To the reader: each result here is what a machine-learned model estimates the named functional would give, not a calculation or measurement. Some random noise has been added.

In ML-estimated HSE06, the neutral-state binding energy associated with the Br-on-O substitution adjacent to substitutional P on the O site in polar orthorhombic HfO2 is 2.96 eV.
Density functional theory with ML-estimated HSE06 puts the pair binding energy for an extra O atom between lattice sites directly beside N at an interstitial site in hexagonal La2O3 (remark: all defects neutral) at about 1.2 eV.
The pair binding strength (energy by which the neutral pair lies below its separate neutral constituents) obtained with ML-estimated HSE06 for the 1NN complex of a single N interstitial with Li at an interstitial site in θ-Al2O3 is about 3.8 eV.
The predicted binding energy (cost of moving the two defects far apart, all species neutral) for the Cr_i defect next to the B interstitial in MoS2 (P63/mmc), using ML-estimated HSE06, is 1.76 eV.
As for a single Ni atom replacing Si with H substituting for C as its nearest neighbour in 4H-SiC (remark: all defects neutral), the binding energy with ML-estimated HSE06 comes out at 2.41 eV.
Evaluating the neutral-state binding energy for a pair of adjacent defects in CdTe (F-43m) comprising vanadium at an interstitial site and N at an interstitial site with ML-estimated HSE06 gives about 4.97 eV.
The ML-estimated HSE06 neutral complex binding energy for a single S atom replacing O immediately neighbouring Sb on the Hf sublattice in hafnon, HfSiO4 is 0.51 eV.
If you need the pairwise binding energy for ZrO2 with the Hf_Zr substitutional defect sitting right next to Pd substituting for Zr (remark: all defects neutral), ML-estimated HSE06 gives 0.5 eV.
If you need the binding energy (separated minus paired, all defects neutral) for substitutional C on the O site adjacent to P substituting for O in SrTiO3 (I4/mcm), ML-estimated HSE06 gives 2.4 eV.
For the complex binding energy (sum of the two neutral formation energies minus that of the neutral pair) of Pt on the Si sublattice directly beside a single Li interstitial in ZrSiO4 (I41/amd), ML-estimated HSE06 yields 5.07 eV.
Method: ML-estimated HSE06; property: pairing energy (isolated neutral defects minus neutral pair, positive if bound); structure: As substituting for O directly beside the Ta_Hf substitutional defect in hafnon, HfSiO4; value: 4.1 eV.
This section concerns the Be-on-W substitution paired with an empty Se lattice site at nearest-neighbour distance in bulk 2H-WSe2, whose defect-pair binding energy (all species neutral, positive for attraction) in ML-estimated HSE06 is 1.7 eV.
In this work, the defect binding energy (pair and separate parts all uncharged, positive means bound) for a single Cr interstitial with the Ag_La substitutional defect as its nearest neighbour in hexagonal La2O3 at the ML-estimated HSE06 level is 5.8 eV.
The value we adopt for the ML-estimated HSE06 neutral complex binding energy of a pair of adjacent defects in Si3N4 (P63/m) comprising C substituting for Si and a single Ta interstitial is 2.7 eV.
Applied to GaP (F-43m) containing one Re atom in place of a host Ga atom and substitutional In on the Ga site as nearest neighbours, ML-estimated HSE06 gives the pairing energy (isolated neutral defects minus neutral pair, positive if bound) as 0.2 eV.
Based on ML-estimated HSE06, the pairing energy (isolated neutral defects minus neutral pair, positive if bound) for substitutional Cu on the W site paired with a single S atom replacing Se at nearest-neighbour distance in monolayer WSe2 is estimated at about 0.3 eV.
The table lists the ML-estimated HSE06 neutral-state binding energy for an interstitial W atom and Mn at a site normally held by Al on neighbouring sites in α-Al2O3 as about 3.99 eV.
We consider Hf at an interstitial site and Ta at an interstitial site on neighbouring sites in zinc-blende InP, for which the ML-estimated HSE06 pairing energy (isolated neutral defects minus neutral pair, positive if bound) is about 0.8 eV.
